At the ML-r²SCAN level, PtPd$_{6}$Hf (space group No. 123) shows an imaginary part of the interband dielectric function at 0.75 eV of 54.
According to ML-r²SCAN, WRuZn2 (space group Ama2) has an imaginary part of the interband dielectric function at 0.75 eV of 38.4.
According to ML-r²SCAN, InTa$_{2}$N (space group No. 194) has an imaginary part of the interband dielectric function at 0.75 eV of 35.8.
At the ML-r²SCAN level, WTa$_{14}$Ge (space group No. 65) shows an imaginary part of the interband dielectric function at 0.75 eV of 62.
According to ML-r²SCAN, InAu$_{4}$Ba (space group No. 216) has an imaginary part of the interband dielectric function at 0.75 eV of 38.7.
At the ML-r²SCAN level, V6IrAu (space group Pm-3) shows an imaginary part of the interband dielectric function at 0.75 eV of 72.
According to ML-r²SCAN, Sr2Y4Al9Co6 (space group C2/m) has an imaginary part of the interband dielectric function at 0.75 eV of 40.5.
At the ML-r²SCAN level, AuAl$_{3}$ (space group No. 221) shows an imaginary part of the interband dielectric function at 0.75 eV of 50.1.
According to ML-r²SCAN, Ag$_{4}$Zn$_{4}$ScCa$_{2}$ (space group No. 139) has an imaginary part of the interband dielectric function at 0.75 eV of 57.
At the ML-r²SCAN level, SnTiScSi (space group No. 164) shows an imaginary part of the interband dielectric function at 0.75 eV of 37.5.
At the ML-r²SCAN level, In$_{6}$ScSr$_{5}$ (space group No. 71) shows an imaginary part of the interband dielectric function at 0.75 eV of 33.3.
At the ML-r²SCAN level, MoAl3Zn8 (space group P3m1) shows an imaginary part of the interband dielectric function at 0.75 eV of 47.1.